Machine-learning estimates, not calculations

formula  method  remark  work of separation [J/m²]
interface between Ta(110) and BeAl₂O₄(100) (olivine structure)  ML-estimated r²SCAN+rVV10  this method failed a lab check: a work of adhesion's change between two substrates  2
hexagonal LaGa₂(0001)/cubic ZrRu(100) stack  ML-estimated r²SCAN+rVV10  -  3.8
CsCl-type TbZn(110)/monoclinic TaTe₂(201̄) stack  ML-estimated r²SCAN+rVV10  -  1.4
cubic Si(100)/monoclinic CaGa₄O₇(110) stack  ML-estimated r²SCAN+rVV10  -  2.5